ML estimates for possibly hypothetical materials (not calculations):

1. ordered HgAs$_{0.25}$P$_{0.75}$ (P2$_{1}$, #4), (101) facet: ML-r²SCAN+rVV10 surface energy per unit area 0.47 J m⁻²
2. AlZr$_{3}$Hf$_{2}$ (R$\bar{3}$m, #166), (21$\bar{3}$1) facet: ML-r2SCAN meta-GGA vacuum work function 3.64 eV
3. I41md NbAs(001) on R-3m KNdS2(0001): ML-r²SCAN+rVV10 with HSE06 band edges (remark: this method failed a lab check; 4f levels left out) E$_{c}$ − E$_{F}$ at the interface 2.65 eV
4. Sc$_{2}$GeS$_{4}$ (Pnma, #62): ML-r2SCAN meta-GGA ion-clamped dielectric constant 8.6
5. InHg$_{2}$CuS$_{4}$ (Pmn2$_{1}$, #31), magnesium incorporated on the indium sublattice: ML-HSE06 hybrid DFT (remark: further charges may be stable) acceptor level (0/−) above E$_{v}$ 0.03 eV
6. Al2Te3 (Cc), (010) surface: an ML model of the study of adsorption in HSE06+D4 (starting from r²SCAN+rVV10's structures) energy change on oxygen adsorption using the HSE06 hybrid functional with Grimme's D4 dispersion 0.23 eV
7. a-Ge$_{30}$As$_{34}$Te$_{5}$Se$_{31}$ (at.%): ML-r²SCAN+rVV10 (remark: a learned potential made the glass) density ρ 4.74 g/cm^3
8. Fe$_{4}$Au$_{2}$Ir (C2/m, #12): ML-r2SCAN meta-GGA bulk modulus B 175 GPa
9. cubic NaBr(100)/hexagonal Al$_{5}$C$_{3}$N(0001) stack: ML-r²SCAN+rVV10 with HSE06 band edges ΔE$_{v}$ (NaBr relative to Al$_{5}$C$_{3}$N) -2.19 eV
10. C2/m Al2O3(100) on Pca21 Bi2MoO6(110): ML-r²SCAN+rVV10 (remark: this method failed a lab check) work of interfacial separation 0.63 J m⁻²
11. Co$_{2}$CaAsN (Cmcm, #63): ML-r2SCAN meta-GGA formation energy per atom -0.54 eV/atom
12. Sc6PtZn5 (Cmmm): ML-r2SCAN meta-GGA bulk modulus B 92 GPa
13. a-SiO$_{2}$–BaO–ZrO$_{2}$ (68 mol% SiO$_{2}$, 19 mol% BaO, 13 mol% ZrO$_{2}$): ML-r2SCAN meta-GGA (remark: a learned potential made the glass) DC dielectric constant 7.7
14. IrAs$_{2}$ (P2$_{1}$/c, #14), (001) facet, from the bulk band edges: ML-HSE06 hybrid DFT E$_{vac}$ − E$_{VBM}$ 5.36 eV
15. Sc$_{2}$SrO$_{2}$ (P2$_{1}$, #4): ML-r2SCAN meta-GGA formation energy per atom -2.54 eV/atom
16. orthorhombic Li2FeZrO4 (Pmn21, orthorhombic): ML-r²SCAN+U electron effective mass m* 1.59 m0